Surrogate-model predictions

ML-r2SCAN gives Mn migration by the vacancy mechanism in TaC [Fm-3m] (rock-salt, on C's site, paired with a vacancy of C) a migration barrier of 4.28 eV. ML-estimated r2SCAN predicts that Ge migration by the interstitial mechanism in AlN [P63mc] (wurtzite, charge +2) has a migration barrier of 1.24 eV. ML-predicted HSE06 gives Cd-vacancy-assisted migration of Cd-site Si in zinc-blende cadmium telluride [F-43m] (charge state -2) a migration barrier of 1.96 eV. ML-predicted r2SCAN predicts that diffusion of interstitial In in rutile germanium dioxide [P42/mnm] (charge state +3) has a migration barrier of 0.5 eV. ML-estimated HSE06 gives diffusion of interstitial Co in rutile tin dioxide [P42/mnm] (charge state 0) a migration barrier of 0.23 eV. ML-estimated r2SCAN predicts that diffusion of interstitial W in rutile titanium dioxide [P42/mnm] (charge state +4) has a migration barrier of 1.75 eV. ML-r2SCAN gives F-vacancy-assisted migration of F-site As in fluorite-type calcium fluoride [Fm-3m] (charge state +1) a migration barrier of 1.93 eV. estimated r2SCAN gives Fe migration by the vacancy mechanism in YOF [R-3m] (rhombohedral, on Y's site, paired with a vacancy of Y, charge -4) a migration barrier of 2.64 eV. ML-estimated HSE06 predicts that diffusion of interstitial Ta in zinc-blende aluminum arsenide [F-43m] (charge state +1) has a migration barrier of 1.85 eV. ML-estimated HSE06 predicts that diffusion of interstitial Ta in zinc-blende ZnSe [F-43m] (charge state 0) has a migration barrier of 1.25 eV. ML-r2SCAN gives Si-vacancy-assisted migration of Si-site Bi in diamond-cubic silicon [Fd-3m] (charge state 0) a migration barrier of 1.96 eV. estimated r2SCAN gives I migration by the vacancy mechanism in TiSi2 [Fddd] (C54, on Ti's site, paired with a vacancy of Ti) a migration barrier of 4.2 eV. ML-estimated r2SCAN gives Ge migration by the vacancy mechanism in ZnTe [F-43m] (zinc-blende, on Zn's site, paired with a vacancy of Zn, charge 0) a migration barrier of 1.66 eV. surrogate r2SCAN gives Al-vacancy-assisted migration of Al-site Mn in corundum alumina [R-3c] (charge state -2) a migration barrier of 2.57 eV. ML-predicted r2SCAN predicts that O-vacancy-assisted migration of O-site S in tetragonal tin monoxide [P4/nmm] (charge state 0) has a migration barrier of 2.11 eV. estimated HSE06 predicts that O-vacancy-assisted migration of O-site N in monoclinic hafnium oxide [P21/c] (charge state -1) has a migration barrier of 3.14 eV.